amorphous SiO2/HfO2 stack with an oxide layer whose cations are 50% lanthanum and 50% lutetium at a combined areal density of 10.9×10¹⁴ cm⁻²; ML-r2SCAN (remark: a learned potential made the glass; this method failed a lab check; the HfO2 is largely crystalline); threshold voltage shift -0.449 V
amorphous SiO2/HfO2 with an oxide layer of 75% Po and 25% Ga; ML-r2SCAN (remark: a learned potential made the glass; this method failed a lab check; the HfO2 is largely crystalline); threshold voltage shift -0.720 V
SiO2/HfO2 (amorphous, oxide dipole layer with Be/Ge = 50/50); ML-r2SCAN (remark: a learned potential made the glass; this method failed a lab check; the HfO2 is largely crystalline); threshold voltage shift 0.089 V
SiO2/HfO2 (amorphous, oxide dipole layer with Tb/Ta = 75/25); ML-r2SCAN (remark: a learned potential made the glass; this method failed a lab check; the HfO2 is largely crystalline); threshold voltage shift -0.288 V
amorphous SiO2/HfO2 with an oxide layer of 50% Na and 50% In; ML-r2SCAN (remark: a learned potential made the glass; this method failed a lab check; the HfO2 is largely crystalline); threshold voltage shift -0.987 V
SiO2/HfO2 (amorphous, oxide dipole layer with Al/Ac = 75/25); ML-r2SCAN (remark: a learned potential made the glass; this method failed a lab check; the HfO2 is largely crystalline); threshold voltage shift -0.141 V
a-SiO2/a-HfO2 interface with RaO_x interlayer (Ra dose 3.6×10¹⁴ cm⁻²); ML-r2SCAN (remark: a learned potential made the glass; this method failed a lab check; the HfO2 is largely crystalline); threshold voltage shift -1.120 V
SiO2/HfO2 (amorphous, oxide dipole layer with B/Ta = 50/50); ML-r2SCAN (remark: a learned potential made the glass; this method failed a lab check; the HfO2 is largely crystalline); threshold voltage shift -0.218 V